Surrogate-model predictions

* P63mc BeO(10-10) on P42/mmc PtS(101): surrogate r2SCAN+rVV10 ideal work of separation 0.4 J/m^2
* trigonal Ag2F(10-10) on a cubic Li2Te(110) substrate: surrogate r2SCAN+rVV10 (remark: this method failed a lab check: work of separation) ideal work of separation 1.2 J/m^2